These calculated values have been blurred a little, so none is exact.

The approximate r2SCAN number for the E<sub>form</sub>(vacancy) of diffusion of iridium-site vanadium via iridium vacancies in fcc Ir is 1.84 eV.
As for Ge on (111) Si with Sb substitution for either Ge or Si at the interface (1.95·10¹⁴ at./cm²), the energy difference ΔE (substitutional site in the 3rd Si atomic plane minus main interfacial site) with approximate r2SCAN comes out at about 0.03 eV.
Within approximate r2SCAN (Ansatz, on VASP's structure), the dopant segregation energy referenced to the bulk for Al_Si at the a-Ti<sub>0.50</sub>Si<sub>0.50</sub>/Si contact (plane 3, site 1, 4 Si neighbours, sample 2) comes to -1.05 eV.
[approximate r2SCAN (VASP, relaxed, spin orbit: False)] The change in electron Schottky barrier height for sample 21 of the Sb-doped a-Ti<sub>0.50</sub>(Si,Ge)0.50-on-Si<sub>0.5</sub>Ge<sub>0.5</sub> contact (dopant on Ge site 2, plane 1, adjacent to 1 Ti and 3 Ge) is about -0.10 eV.
For the max. E<sub>TS</sub> over solute jumps for diffusion of titanium-site tantalum via titanium vacancies in C54 TiSi<sub>2</sub>, the approximate r2SCAN value is 4.60 eV.
